These calculated values have been blurred a little, so none is exact

| crystal | space group | case | functional | remark | result |
|---|---|---|---|---|---|
| wurtzite AlN | P63mc | single Al vacancy directly beside O at a site normally held by N | approximate HSE06 | v_Al can rearrange into a lower defect | binding energy in the neutral charge state 5.41 eV |
| CaF2 | Fm-3m | La occupying one Ca site with one F atom in an interstitial position as its nearest neighbour | approximate HSE06 | - | pair binding energy for a Fermi level at mid-gap 0.78 eV |
| Y3Al5O12 | Ia-3d | La(i)^+3, garnet | approximate r2SCAN | r2SCAN's barrier changed by -0.34 eV from the smaller supercell to the larger, so it may not be converged in the cell's size; In r2SCAN a form with the displaced host atom further from the guest, or the host further rearranged, lies up to 0.4 eV below the lowest compact form | energy barrier for diffusion (excluding formation) (in all three dimensions) 1.78 eV |
| rutile GeO2 | P42/mnm | nearest-neighbor pair of fluorine replacing an oxygen atom and aluminum substituting for germanium | approximate HSE06 | - | neutral-state association energy 3.79 eV |
| β-Si3N4 | - | C on the N site | approximate HSE06 | - | 0/-1 level relative to the VBM 2.84 eV |
| BN | - | H_i, q = +1, hexagonal | approximate HSE06 | - | migration barrier (within the (0 0 1) plane) 1.69 eV |
| diamond cubic Si | Fd-3m | In_Si substitution paired with tellurium substituting for silicon | approximate HSE06 | - | ε(+1/0) − E_V 0.66 eV |
| β-Ga2O3 | - | substitutional Li on the Ga sublattice beside Fe in place of one Ga atom | approximate HSE06 | - | complex binding energy for total charge -1 0.09 eV |
| tetragonal SrTiO3 | I4/mcm | O monovacancy next to F occupying one O site | approximate HSE06 | sensitive to the host's soft mode; the perfect host can distort, which the reference lacks | binding energy for E_F pinned at the conduction band's bottom 0.06 eV |
| GaSb | - | interstitial Zr atoms, q = +1, zinc-blende, unpaired electrons: 3 | approximate HSE06 | If the spin changes on the way, to 1 unpaired electrons, the barrier in r2SCAN could be as low as 1.47 eV | migration barrier (in all three dimensions) 1.7 eV |
| InGaAs2 | P-4m2 | substitutional N on the As sublattice diffusing with a As vacancy, q = +1, ordered zinc-blende | approximate r2SCAN | - | migration barrier (along [1 0 0]) 2.09 eV |
| wurtzite GaN | P63mc | V_Ga-H_i complex | approximate HSE06 | - | +1/0 ionization level above the VBM 0.67 eV |
| α-quartz SiO2 | - | F_O-Hf_Si pair | approximate HSE06 | - | position of the +1/-1 level above the VBM 5 eV |
| zinc-blende SiGe | F-43m | substitutional C on the Si site immediately neighbouring one C atom in place of a host Si atom, an ordered alloy | approximate HSE06 | C_Si–C_Si can rearrange into a lower defect; C_Si(0) can rearrange into a lower defect | binding energy, neutral complex from neutral partners -0.23 eV |
| 4H-SiC | - | O substituting for C next to Be occupying one Si site | approximate HSE06 | - | fixed-charge binding energy (q = 0) 3.32 eV |
| monoclinic HfO2 | - | complex of substitutional lanthanum on the hafnium sublattice and niobium in place of one hafnium atom | approximate HSE06 | - | E(+2/+1) − E_VBM 0.5 eV |
| Hf0.5Zr0.5O2 in hafnia's polar orthorhombic form, with Hf and Zr in alternate (001) planes | - | diffusing Pd interstitials in the +2 charge state | approximate HSE06 | - | diffusion barrier (along [1 0 0]) 2 eV |
| cubic Y2O3 | Ia-3 | Ca on Y's site next to F on O's site | approximate HSE06 | - | E(+1/0) − E_VBM 0.06 eV |
| GaAs | F-43m | Sn_i with charge 0, zinc-blende | approximate HSE06 | The lowest form's or the saddle's largest moves, in the smaller cell and then in HSE06, add up to over 0.8 Å, so HSE06's value is less sure | activation energy for migration (in all three dimensions) 0.52 eV |
| bulk 2H-WSe2 | - | complex of the Nb_W substitutional defect and an empty W lattice site at nearest-neighbour separation | approximate HSE06 | - | -1/-2 charge-state transition energy above the VBM 0.68 eV |
| rutile SnO2 | - | Be atom at an interstitial site, q = +2 | approximate r2SCAN | - | hopping barrier for long-range diffusion (along [0 0 1]) 0.89 eV |
| monoclinic ZrO2 | - | one Y atom in place of a host Zr atom paired with the O vacancy at nearest-neighbour distance | approximate HSE06 | - | reaction energy gain for Y_Zr(-1) + v_O(+2) → Y_Zr–v_O(+1) 0.61 eV |
| germanium | - | Al at a site normally held by Ge as a nearest neighbour of the Al-on-Ge substitution | approximate HSE06 | - | Fermi-level-dependent binding energy at mid-gap -0.46 eV |
| bixbyite Sc2O3 | - | vacancy on the Sc site next to a H atom at an interstitial site | approximate HSE06 | the host may rearrange around v_Sc–H_i(+2); the host may rearrange around v_Sc(+1) | binding energy (positive if they attract) (v_Sc(+1) + H_i(+1) → v_Sc–H_i(+2)) 0.78 eV |
| sapphire (Al2O3) | - | N on the O site beside Ca replacing an Al atom | approximate HSE06 | - | charge-neutral pair binding energy 1.49 eV |
| rhombohedral LaAlO3 | - | V_O-V_O pair | approximate HSE06 | - | binding energy (positive if they attract) (v_O(0) + v_O(0) → v_O–v_O(0)) 0.15 eV |
| cubic InP | F-43m | S on P's site next to a vacancy of In | approximate HSE06 | S_P–v_In can rearrange into a lower defect | ε(-1/-2) − E_V 1.07 eV |
| bixbyite In2O3 | - | Si on the In site next to Ti at an In site | approximate HSE06 | - | binding energy (positive if they attract) (Si_In(+1) + Ti_In(+1) → Si_In–Ti_In(+2)) -0.03 eV |
| NiSi | Pnma | Ga on Ni moving with a neighbouring V_Ni, orthorhombic | approximate r2SCAN | - | diffusion barrier (along [0 1 0]) 2.35 eV |
| sinoite (Si2N2O) | - | vacancy of Si next to interstitial H | approximate HSE06 | the host may rearrange around v_Si–H_i(-1) | ε(-1/-2) − E_V 2.99 eV |
| C | Fd-3m | phosphorus atom occupying a carbon site paired with interstitial hydrogen | approximate HSE06 | - | binding energy (positive if they attract) (P_C(+1) + H_i(0) → P_C–H_i(+1)) -0.16 eV |
| rock-salt MgO | - | vacancy on the magnesium site beside substitutional lithium on the magnesium sublattice | approximate HSE06 | the host may rearrange around Li_Mg–v_Mg(+1) | reaction energy gain for Li_Mg(0) + v_Mg(+1) → Li_Mg–v_Mg(+1) 1.19 eV |